Rough figures, taken from calculations and perturbed at random

According to approximate HSE06, the O monovacancy and the O vacancy on neighbouring sites in rock-salt MgO has a ε(+2/+1) measured down from the conduction band edge of 3.25 eV.